Q: What does ML-r2SCAN+rVV10 give for amorphous Ni69Mg31 oxide (remark: a learned potential made the glass)?
A: The formation energy is -1.87 eV/atom.

Q: What does ML-r2SCAN+rVV10 give for amorphous Al38Sb31Ag31 (remark: a learned potential made the glass)?
A: The formation energy is 0.00 eV/atom.

Q: What does ML-r2SCAN+rVV10 give for amorphous Si64B36 oxynitride with 79% N (remark: a learned potential made the glass)?
A: The formation energy is -1.33 eV/atom.

Q: What does ML-r²SCAN give for a-W₇₇Ga₉P₁₄ (remark: a learned potential made the glass)?
A: The formation energy is 0.24 eV/atom.

Q: What does ML-r2SCAN+rVV10 give for melt-quenched amorphous Al₆₁C₂₆H₁₃ (ρ = 1.983 g/cm³) (remark: a learned potential made the glass)?
A: The formation energy is 0.11 eV/atom.

Task: estimate the ML-r²SCAN result for amorphous Fe65B28Ge7 (remark: a learned potential made the glass).
Answer: formation energy 0.00 eV/atom

Q: What does ML-r2SCAN+rVV10 give for melt-quenched amorphous (SrO)₀.₈₁₇(Ta₂O₅)₀.₁₃(Nb₂O₅)₀.₀₅₃ (remark: a learned potential made the glass)?
A: The formation energy is -3.18 eV/atom.

Task: estimate the ML-r2SCAN+rVV10 result for amorphous Hf72Y20Si8 oxynitride with 50% N (remark: a learned potential made the glass).
Answer: formation energy -2.67 eV/atom

Q: What does ML-r2SCAN+rVV10 give for melt-quenched amorphous (TiO₂)₀.₇₈₈(ZnO)₀.₁₇₆(Nb₂O₅)₀.₀₃₆ (remark: a learned potential made the glass)?
A: The formation energy is -3.06 eV/atom.

Task: estimate the ML-r2SCAN+rVV10 result for melt-quenched amorphous Si₄₁B₅₆O₃ (ρ = 2.482 g/cm³) (remark: a learned potential made the glass).
Answer: formation energy 0.18 eV/atom

Q: What does ML-r2SCAN+rVV10 give for amorphous H40Si36N12B12 at 1.956 g/cm³ (remark: a learned potential made the glass)?
A: The formation energy is -0.11 eV/atom.

Q: What does ML-r2SCAN+rVV10 give for melt-quenched amorphous (SiO₂)₀.₇₂₆(Y₂O₃)₀.₁₅₃(B₂O₃)₀.₁₂₁ (remark: a learned potential made the glass)?
A: The formation energy is -3.10 eV/atom.

Q: What does ML-r²SCAN give for amorphous Fe60La33Ti7 (remark: a learned potential made the glass)?
A: The formation energy is 0.14 eV/atom.

Task: estimate the ML-r2SCAN+rVV10 result for melt-quenched amorphous Al₅As₂₄Se₇₁ (remark: a learned potential made the glass).
Answer: formation energy -0.08 eV/atom

Q: What does ML-r2SCAN+rVV10 give for melt-quenched amorphous (Ta₂O₅)₀.₇₈(Lu₂O₃)₀.₂₂ (remark: a learned potential made the glass)?
A: The formation energy is -3.19 eV/atom.

Q: What does ML-r2SCAN+rVV10 give for amorphous Hf76Co13Si11 oxide (remark: a learned potential made the glass)?
A: The formation energy is -3.46 eV/atom.

Q: What does ML-r2SCAN+rVV10 give for melt-quenched amorphous Ni₉₄H₆ (ρ = 2.746 g/cm³) (remark: a learned potential made the glass)?
A: The formation energy is 0.30 eV/atom.

Q: What does ML-r2SCAN+rVV10 give for melt-quenched amorphous Ba₃₈Si₆P₂₃Te₃₃ (remark: a learned potential made the glass)?
A: The formation energy is -1.18 eV/atom.

Q: What does ML-r2SCAN+rVV10 give for melt-quenched amorphous (SnO₂)₀.₈₃(Nb₂O₅)₀.₁₂₉(Al₂O₃)₀.₀₄₁ (remark: a learned potential made the glass)?
A: The formation energy is -2.09 eV/atom.

Q: What does ML-r2SCAN+rVV10 give for melt-quenched amorphous Ga₁₆Sb₁₄Se₆₅S₅ (remark: a learned potential made the glass)?
A: The formation energy is -0.28 eV/atom.

Q: What does ML-r2SCAN+rVV10 give for melt-quenched amorphous Ge₅₅Te₄₅ (remark: a learned potential made the glass)?
A: The formation energy is 0.10 eV/atom.

Task: estimate the ML-r2SCAN+rVV10 result for amorphous C44Mo35Mg21 at 1.384 g/cm³ (remark: a learned potential made the glass).
Answer: formation energy 0.37 eV/atom

Task: estimate the ML-r2SCAN+rVV10 result for melt-quenched amorphous (ZnO)₀.₇₁(In₂O₃)₀.₁₉₄(B₂O₃)₀.₀₉₇ (remark: a learned potential made the glass).
Answer: formation energy -1.79 eV/atom

Task: estimate the ML-r2SCAN+rVV10 result for melt-quenched amorphous Si₀.₈B₀.₂O₁.₃₃₅N₀.₃₇₇ (remark: a learned potential made the glass).
Answer: formation energy -2.39 eV/atom